Surrogate-model predictions

crystal  symmetry  system  functional  result
anatase titanium dioxide  -  Ta-for-Ti substitution paired with an Al-for-Ti substitution  ML-estimated hybrid DFT (HSE06)  complex binding energy (isolated defects minus complex) for neutral defects 3.02 eV
monoclinic ordered Hf0.5Zr0.5O2  No. 7  interstitial Na paired with a C-for-O substitution, an ordered alloy  estimated hybrid DFT (HSE06)  complex binding energy (isolated defects minus complex) for C_O^2+ + Na_i^+ -> (C_O-Na_i)^3+ -0.09 eV
zinc-blende GaAs  F-43m  C on As's site next to Mg on Ga's site  ML-hybrid DFT (HSE06)  complex binding energy (isolated defects minus complex) for EF at midgap -0.15 eV
β-silicon nitride  -  Na-for-Si substitution paired with a La-for-Si substitution  ML-estimated hybrid DFT (HSE06)  complex binding energy (isolated defects minus complex) for La_Si^- + Na_Si^- -> (La_Si-Na_Si)^2- 0.87 eV
quartz (silica)  No. 154  Li-for-Si substitution paired with a Ge-for-Si substitution  surrogate hybrid DFT (HSE06)  complex binding energy (isolated defects minus complex) for EF at the VBM 0.47 eV
α-tin monoxide  -  Zr-for-Sn substitution paired with a Zn-for-Sn substitution  ML-hybrid DFT (HSE06)  complex binding energy (isolated defects minus complex) for EF at midgap 0.11 eV
diamond cubic silicon  -  interstitial Li paired with substitutional B  surrogate hybrid DFT (HSE06)  complex binding energy (isolated defects minus complex) for EF at the CBM 0.34 eV
alpha-aluminum oxide  No. 167  Al vacancy paired with a S-for-O substitution  surrogate hybrid DFT (HSE06)  complex binding energy (isolated defects minus complex) for S_O^0 + V_Al^3- -> (S_O-V_Al)^3- 1.02 eV
beta-Ga2O3  C2/m  Fe on Ga's site next to Sr on Ga's site  surrogate hybrid DFT (HSE06)  complex binding energy (isolated defects minus complex) for Fe_Ga^0 + Sr_Ga^0 -> (Fe_Ga-Sr_Ga)^0 0.52 eV
wurtzite gallium nitride  No. 186  C-for-N substitution paired with an As-for-Ga substitution  ML-estimated hybrid DFT (HSE06)  complex binding energy (isolated defects minus complex) for As_Ga^0 + C_N^- -> (As_Ga-C_N)^- 0.7 eV
monoclinic hafnia  No. 14  interstitial C paired with a Be-for-Hf substitution  surrogate hybrid DFT (HSE06)  complex binding energy (isolated defects minus complex) for Be_Hf^2- + C_i^2+ -> (Be_Hf-C_i)^0 3.83 eV
4H-silicon carbide  No. 186  Sc-for-C substitution paired with a Ga-for-Si substitution  estimated hybrid DFT (HSE06)  complex binding energy (isolated defects minus complex) for Ga_Si^- + Sc_C^0 -> (Ga_Si-Sc_C)^- 0.43 eV
wurtzite aluminum nitride  -  Ti-for-Al substitution paired with an As-for-Al substitution  ML-predicted hybrid DFT (HSE06)  complex binding energy (isolated defects minus complex) for As_Al^2- + Ti_Al^0 -> (As_Al-Ti_Al)^2- 0.92 eV
zinc blende Si0.5Ge0.5  -  Si interstitial paired with a B-for-Si substitution, an ordered alloy  ML-estimated hybrid DFT (HSE06)  complex binding energy (isolated defects minus complex) for EF at midgap 1.25 eV
2H-tungsten diselenide  -  P-for-Se substitution paired with an In-for-W substitution  surrogate hybrid DFT (HSE06)  complex binding energy (isolated defects minus complex) for neutral defects 0.46 eV
rutile tin dioxide  No. 136  Nb-for-Sn substitution paired with an Ag-for-Sn substitution  ML-hybrid DFT (HSE06)  complex binding energy (isolated defects minus complex) for neutral defects 2.91 eV
monoclinic IGZO  No. 10  In vacancy paired with a Hf-for-Zn substitution, an ordered alloy  ML-hybrid DFT (HSE06)  complex binding energy (isolated defects minus complex) for EF at the VBM 0.24 eV
h-boron nitride  No. 194  Zr-for-B substitution paired with a F-for-N substitution  surrogate hybrid DFT (HSE06)  complex binding energy (isolated defects minus complex) for F_N^0 + Zr_B^- -> (F_N-Zr_B)^- 3.7 eV
orthorhombic disilicon dinitride oxide  No. 36  Re-for-Si substitution paired with a Be-for-Si substitution  estimated hybrid DFT (HSE06)  complex binding energy (isolated defects minus complex) for EF at the VBM 0.91 eV
cubic copper(I) oxide  No. 224  Cu vacancy paired with a Nb-for-Cu substitution  ML-estimated hybrid DFT (HSE06)  complex binding energy (isolated defects minus complex) for neutral defects 2.23 eV
bixbyite In2O3  Ia-3  Te on O's site next to interstitial vanadium (V, which isn't a vacancy)  estimated hybrid DFT (HSE06)  complex binding energy (isolated defects minus complex) for Te_O^0 + vanadium_i^+ -> (Te_O-vanadium_i)^+ 0.38 eV
2H-molybdenum disulphide  No. 194  Re-for-Mo substitution paired with a Re-for-Mo substitution  ML-predicted hybrid DFT (HSE06)  complex binding energy (isolated defects minus complex) for Re_Mo^0 + Re_Mo^+ -> (Re_Mo-Re_Mo)^+ 0.03 eV
germanium-I  -  substitutional Y paired with substitutional In  estimated hybrid DFT (HSE06)  complex binding energy (isolated defects minus complex) for EF at the VBM 0.16 eV
monoclinic zirconium dioxide  No. 14  Y-for-Zr substitution paired with a Sn-for-Zr substitution  ML-predicted hybrid DFT (HSE06)  complex binding energy (isolated defects minus complex) for Sn_Zr^2- + Y_Zr^- -> (Sn_Zr-Y_Zr)^3- -0.27 eV